SrCa2(AsO4)2 [Cmcm, #63] by ML-r2SCAN => compression modulus 83 GPa